Estimated by a model fitted to DFT

alpha-Al2O3 [R-3c], complex formed by an Al vacancy and the Cr interstitial | surrogate HSE06 hybrid DFT | E_bind for V(Al)′′′ + Cr(i)^× ⇌ (V(Al)–Cr(i))′′′ (positive if bound) 0.93 eV
ordered Hf0.5Zr0.5O2 [Pc], complex formed by an As-for-Hf substitution and the N interstitial, ordered alloy phase | surrogate HSE06 hybrid DFT (remark: shallow levels aren't counted) | trap level Et − Ev (-2/-4) 4.98 eV
rutile GeO2, diffusion of interstitial Pd, charge state +2 | ML-estimated r2SCAN meta-GGA | migration barrier 1.04 eV
wurtzite GaN [P63mc], F on N's site next to interstitial Ni | ML-estimated HSE06 hybrid DFT (remark: shallow levels aren't counted) | trap level Et − Ev (+2/0) 2.47 eV
rutile SnO2, complex formed by an In-for-Sn substitution and a Sc-for-Sn substitution | ML-estimated HSE06 hybrid DFT (remark: shallow levels aren't counted) | trap level Et − Ev (0/-1) 0.93 eV
wurtzite ZnO, complex formed by an Y-for-Zn substitution and the Cl interstitial | ML-HSE06 hybrid DFT | E_bind for Y(Zn)^• + Cl(i)^• ⇌ (Y(Zn)–Cl(i))^•• (positive if bound) -0.36 eV
3C-SiC, complex formed by a Bi-for-C substitution and a Zn-for-C substitution | ML-estimated HSE06 hybrid DFT | E_bind for Bi(C)^• + Zn(C)′′ ⇌ (Bi(C)–Zn(C))′ (positive if bound) 0.98 eV
In2O3 [Ia-3], W migration by the vacancy mechanism, bixbyite, on In's site, paired with a vacancy of In, charge 0 | estimated r2SCAN meta-GGA | migration barrier 3.09 eV
Ga1 In1 O4 Zn1 [P2/m], complex formed by a Ba-for-Ga substitution and a Zr-for-In substitution, ordered alloy phase | estimated HSE06 hybrid DFT (remark: shallow levels aren't counted) | trap level Et − Ev (+2/+1) 0.54 eV
c-BN, complex formed by a Na-for-B substitution and a Re-for-B substitution | estimated HSE06 hybrid DFT (remark: shallow levels aren't counted) | trap level Et − Ev (-1/-2) 5.07 eV
tetragonal ZrO2, diffusion of interstitial In, charge state +3 | estimated HSE06 hybrid DFT | migration barrier 2.1 eV
2H-MoS2 [P63/mmc], Sr on Mo's site next to Ti on Mo's site | estimated HSE06 hybrid DFT | E_bind for Fermi energy at the conduction band edge (positive if bound) -1.2 eV